Neural-network predictions for known or invented materials (not calculations)

Ba4CIn2 [I4_1/amd, no. 141] / ML-r²SCAN / energy of formation -0.3 eV per atom